# ML estimates for real and hypothetical materials (not first-principles results)

Task: estimate the ML-r2SCAN+rVV10 result for AlCd₂NaS₄ [C2/m, monoclinic].
Answer: shear modulus 14.1 GPa

Q: What does ML-r2SCAN give for Y3AlC [Pm-3m]?
A: The shear modulus is 69 GPa.